Q: What does ML-r²SCAN+rVV10 give for FeGeRb2Se4 (No. 121)?
A: The hole mass is 6.9 m_e.

Q: What does ML-r²SCAN+rVV10 with HSE06 band edges give for Hf3Si2(110) [P4/mbm] on top of 6H SiC(10-10) (remark: this method failed a lab check)?
A: The electron barrier is 1.30 eV.

Q: What does ML-r²SCAN and r²SCAN+rVV10 give for Ge4PSb7Sr6 (No. 13)?
A: The static permittivity is 18.1.

Task: estimate the ML-r²SCAN+rVV10 result for a film of NbN(100) [Fm-3m] on BaSiF6(11-20) [R-3m], fit 2 (remark: this method failed a lab check).
Answer: work of separation 0.50 J/m²

Task: estimate the ML-HSE06 hybrid DFT result for AgIn10LiS16 (No. 81).
Answer: estimated band gap 1.72 eV

Q: What does ML-r²SCAN with HSE06 band edges give for a Cs atom occupying a Ba lattice site in melilite-type Ba2Ge2MgO7 (remark: further charges may be stable)?
A: The transition level above valence band (0/-1) is 1.53 eV.

Task: estimate the ML-r2SCAN meta-GGA result for K4O8ScY (No. 2).
Answer: hole mass 5.9 m_e

Q: What does ML-r²SCAN+rVV10 give for a film of SiO2(001) [P4_12_12] on Ca4As2O(001) [I4/mmm] (remark: this method failed a lab check)?
A: The work of separation is 1.95 J/m².